{"compound": "Se2TaC2", "space_group": "Pmmm", "system": "V_C^0, under carbon-rich conditions", "method": "ML-DFT (r2SCAN)", "formation energy [eV]": 1.3}
{"compound": "NaLiZnS2", "space_group": "P3m1", "system": "V_Zn^0, under zinc-rich conditions", "method": "ML-r²SCAN+rVV10", "formation energy [eV]": 3.4}
{"compound": "Ag2In2TeS3", "space_group": "C2", "system": "V_S^0, under sulfur-rich conditions", "method": "ML-r²SCAN+rVV10", "formation energy [eV]": 1.9}
{"compound": "SrIrAs2", "space_group": "C2/m", "system": "V_Sr^0, under strontium-rich conditions", "method": "ML-DFT (r2SCAN)", "formation energy [eV]": 3.7}
{"compound": "Zr2N2Te", "space_group": "P2_1/m", "system": "V_N^0, under nitrogen-rich conditions", "method": "ML-DFT (r2SCAN)", "formation energy [eV]": 3.3}
{"compound": "CaLa2Cu2O6", "space_group": "I4/mmm", "system": "V_O^0, under oxygen-rich conditions", "method": "ML-DFT (r2SCAN)", "formation energy [eV]": 2.7}
{"compound": "Tl2BaUF8", "space_group": "I-4m2", "system": "V_Ba^0, under barium-rich conditions", "method": "ML-r²SCAN+U", "formation energy [eV]": 8.2}
{"compound": "NbVB3", "space_group": "Cmcm", "system": "Vac_V^0, under vanadium-rich conditions", "method": "ML-DFT (r2SCAN)", "formation energy [eV]": 3.1}
{"compound": "Ga5S4", "space_group": "I4/m", "system": "V_S^0, under sulfur-rich conditions", "method": "ML-DFT (r2SCAN)", "formation energy [eV]": 2.2}
{"compound": "La2Si2O7", "space_group": "C2/m", "system": "V_La^0, under lanthanum-rich conditions", "method": "ML-DFT (r2SCAN)", "formation energy [eV]": 14.6}
{"compound": "Ba2Mg2P3", "space_group": "C2/m", "system": "V_Mg^0, under magnesium-rich conditions", "method": "ML-DFT (r2SCAN)", "formation energy [eV]": 2.9}
{"compound": "Sc2MoO6", "space_group": "C2/c", "system": "V_Sc^0, under scandium-rich conditions", "method": "ML-DFT (r2SCAN)", "formation energy [eV]": 12.3}
{"compound": "Ga3Cu3Sn3Bi8Pb10", "space_group": "Cm", "system": "neutral Cu vacancy, Cu-rich", "method": "ML-DFT (r2SCAN)", "formation energy [eV]": 0.1}
{"compound": "Cs2ZnYTe4", "space_group": "C2", "system": "V_Zn^0, under zinc-rich conditions", "method": "ML-DFT (r2SCAN)", "formation energy [eV]": 2.1}
{"compound": "LuSnSe3", "space_group": "P-31c", "system": "V_Se^0, under selenium-rich conditions", "method": "ML-HSE06+D3", "formation energy [eV]": 2.0}
{"compound": "LiAtO3", "space_group": "P6_3", "system": "V_O^0, under oxygen-rich conditions", "method": "ML-DFT (r2SCAN)", "formation energy [eV]": 1.6}
{"compound": "La4GaSiN2", "space_group": "P-6m2", "system": "V_N^0, under nitrogen-rich conditions", "method": "ML-DFT (r2SCAN)", "formation energy [eV]": 3.3}
{"compound": "BeScZr2C2", "space_group": "P6_3/mmc", "system": "V_C^0, under carbon-rich conditions", "method": "ML-DFT (r2SCAN)", "formation energy [eV]": 2.4}
{"compound": "Mg3Zn3InIr", "space_group": "Pmmm", "system": "V_Ir^0, under iridium-rich conditions", "method": "ML-DFT (r2SCAN)", "formation energy [eV]": 2.0}
{"compound": "ReN2", "space_group": "Fd-3m", "system": "V_N^0, under nitrogen-rich conditions", "method": "ML-DFT (r2SCAN)", "formation energy [eV]": 1.2}
{"compound": "antiperovskite Mg3SbN", "system": "V_N^0, under nitrogen-rich conditions", "method": "ML-DFT (r2SCAN)", "formation energy [eV]": 3.6}
{"compound": "Sm2Ga3Ge", "space_group": "Pmm2", "system": "V_Ge^0, under germanium-rich conditions", "method": "ML-DFT (r2SCAN)", "formation energy [eV]": 2.0}
{"compound": "RuGa2Al", "space_group": "P4_2/mnm", "system": "V_Ru^0, under ruthenium-rich conditions", "method": "ML-DFT (r2SCAN)", "formation energy [eV]": 3.5}
{"compound": "NiSiO3", "space_group": "Pbca", "system": "V_O^0, under oxygen-rich conditions", "method": "ML-DFT (r2SCAN)", "formation energy [eV]": 5.5}
{"compound": "ScHf11N16", "space_group": "P2", "system": "V_N^0, under nitrogen-rich conditions", "method": "ML-DFT (r2SCAN)", "formation energy [eV]": -0.4}
{"compound": "Ba5Br4", "space_group": "I4/m", "system": "V_Ba^0, under barium-rich conditions", "method": "ML-DFT (r2SCAN)", "formation energy [eV]": 0.7}
{"compound": "Y2CoZn16", "space_group": "R3m", "system": "neutral Co vacancy, Co-rich", "method": "ML-DFT (r2SCAN)", "formation energy [eV]": 0.5}
{"compound": "SrNb4O8", "space_group": "Cm", "system": "V_O^0, under oxygen-rich conditions", "method": "ML-DFT (r2SCAN)", "formation energy [eV]": 5.6}
{"compound": "Na2ScHfN3", "space_group": "P2/m", "system": "V_N^0, under nitrogen-rich conditions", "method": "ML-DFT (r2SCAN)", "formation energy [eV]": 3.5}
{"compound": "Hf3Pt2Al18", "space_group": "Fd-3m", "system": "V_Pt^0, under platinum-rich conditions", "method": "ML-DFT (r2SCAN)", "formation energy [eV]": 3.6}
{"compound": "MoPt", "space_group": "I4_1/amd", "system": "V_Mo^0, under molybdenum-rich conditions", "method": "ML-DFT (r2SCAN)", "formation energy [eV]": 1.9}
{"compound": "RbMgScSe3", "space_group": "P2_1/m", "system": "V_Rb^0, under rubidium-rich conditions", "method": "ML-DFT (r2SCAN)", "formation energy [eV]": 3.5}